Estimated by a model fitted to DFT

Task: estimate the ML-predicted r2SCAN+rVV10 result for tetragonal MgF2(110) on a tetragonal Ba2ZnN2(110) substrate.
Answer: work of interfacial separation 0.6 J m⁻²